compound; symmetry; theory; result
Hf2 Mg13 Nd6 Rh18; Immm; ML-r²SCAN; localised surface plasmon Q factor (−ε1/ε2) for 633 nm light 0.28
Al17Si3C; P-62m; ML-r²SCAN; stiffness matrix element C12 68 GPa